Machine-learning estimates, not calculations

{"formula": "TaIrTe4(001) [Pmn2_1] deposited on ZnS(111)B [F-43m]", "xc": "ML-estimated r2SCAN+rVV10", "remark": "this method failed a lab check: work of separation", "ideal work of separation [J m⁻²]": 0.53}